Estimates for ideal, clean interfaces

cubic ThN(100) grown on tetragonal Hf3Si2(111) by ML-estimated r²SCAN+rVV10 => ideal work of separation 2.24 J/m2
cubic Sc3InN(100) grown on γ-AgI(100) by ML-estimated r²SCAN+rVV10 (remark: this method failed a lab check: work of separation) => ideal work of separation 1.77 J/m2
L21 Co2MnAl(100) grown on orthorhombic HfSi2(010) by ML-estimated r²SCAN+rVV10 => ideal work of separation 4.4 J/m2
fcc Pt(100) grown on hexagonal LaGa2(0001) by ML-estimated r²SCAN+rVV10 => ideal work of separation 4.45 J/m2
fcc Co(100) grown on hexagonal NaO(10-10) by ML-estimated r²SCAN+rVV10 (remark: this method failed a lab check: work of separation) => ideal work of separation 1.83 J/m2
Pm-3m NbRh3(100) on I4/mcm Zr2Ni(101) by ML-estimated r²SCAN+rVV10 => ideal work of separation 4.81 J/m2
orthorhombic CaZrO3(010) grown on tetragonal Cu2ZnSnSe4(100) by ML-estimated r²SCAN+rVV10 => ideal work of separation 0.56 J/m2
Im-3m W(111) on Pmn21 Cu2HgSiSe4(010) by ML-estimated r²SCAN+rVV10 (remark: this method failed a lab check: work of separation) => ideal work of separation 2.64 J/m2
hexagonal NiSb(10-10) grown on trigonal ZrTe2(0001) by ML-estimated r²SCAN+rVV10 => ideal work of separation 0.35 J/m2
delafossite PtCoO2(11-20) grown on tetragonal Cu2CdSiTe4(001) by ML-estimated r²SCAN+rVV10 (remark: this method failed a lab check: work of separation) => ideal work of separation 1 J/m2
orthorhombic LaRh(010) grown on cubic LiCl(100) by ML-estimated r²SCAN+rVV10 (remark: this method failed a lab check: work of separation) => ideal work of separation 0.4 J/m2
P-3m1 CaMg2Sb2(0001) on R-3 MgPdF6(01-12) by ML-estimated r²SCAN+rVV10 => ideal work of separation 2.82 J/m2
fcc Al(100) grown on tetragonal YB4(110) by ML-estimated r²SCAN+rVV10 => ideal work of separation 2.72 J/m2
cubic FeCo(110) grown on chalcopyrite CuBS2(101) by ML-estimated r²SCAN+rVV10 (remark: this method failed a lab check: work of separation) => ideal work of separation 2.07 J/m2
cubic TaIr3(100) grown on hexagonal La(0001) by ML-estimated r²SCAN+rVV10 => ideal work of separation 4.15 J/m2
hexagonal NdGa2(10-12) grown on body-centered tetragonal In(101) by ML-estimated r²SCAN+rVV10 => ideal work of separation 1.68 J/m2
tetragonal Cr5B3(112) grown on hexagonal Ti5Si3(0001) by ML-estimated r²SCAN+rVV10 => ideal work of separation 4.5 J/m2
413 MAX phase AlTi4N3(0001) grown on cubic TmAu(111) by ML-estimated r²SCAN+rVV10 => ideal work of separation 3.29 J/m2
hexagonal NbAu2(10-10) grown on perovskite LaRhO3(110) by ML-estimated r²SCAN+rVV10 (remark: this method failed a lab check: work of separation) => ideal work of separation 4.76 J/m2
rhombohedral CaCO3(0001) grown on cubic CdF2(111) by ML-estimated r²SCAN+rVV10 => ideal work of separation 1.03 J/m2
tetragonal MnIr(112) grown on hexagonal WC(10-11) by ML-estimated r²SCAN+rVV10 => ideal work of separation 4.64 J/m2
P21/c MoO2(10-1) on Pm-3m YPd3(110) by ML-estimated r²SCAN+rVV10 => ideal work of separation 1.84 J/m2
tetragonal InBi(001) grown on hexagonal CdS(11-20) by ML-estimated r²SCAN+rVV10 (remark: this method failed a lab check: work of separation) => ideal work of separation 0.44 J/m2
cubic CsAu(100) grown on rhombohedral KLaS2(10-14) by ML-estimated r²SCAN+rVV10 => ideal work of separation 0.4 J/m2
rhombohedral GaF3(10-14) grown on hexagonal BaAgSb(10-10) by ML-estimated r²SCAN+rVV10 => ideal work of separation 0.89 J/m2
cubic V3Sn(111) grown on trigonal TiTe2(0001) by ML-estimated r²SCAN+rVV10 => ideal work of separation 1.69 J/m2
tetragonal BaNb7O9(001) grown on fcc Cu(110) by ML-estimated r²SCAN+rVV10 => ideal work of separation 1.43 J/m2
monoclinic SrBi2O4(100) grown on L-Mg2NF(001) by ML-estimated r²SCAN+rVV10 => ideal work of separation 0.51 J/m2
cubic Ni3Ge(100) grown on tetragonal Hf3Ge2(110) by ML-estimated r²SCAN+rVV10 => ideal work of separation 5.2 J/m2
P213 RhSi(110) on P42/mnm SnO2(100) by ML-estimated r²SCAN+rVV10 (remark: this method failed a lab check: work of separation) => ideal work of separation 2.42 J/m2
R-3c TeO3(0001) on R-3 ZnTiO3(0001) by ML-estimated r²SCAN+rVV10 => ideal work of separation 2.27 J/m2
R-3m Pt3Te4(0001) on I-42d SiO2(001) by ML-estimated r²SCAN+rVV10 (remark: this method failed a lab check: work of separation) => ideal work of separation 0.55 J/m2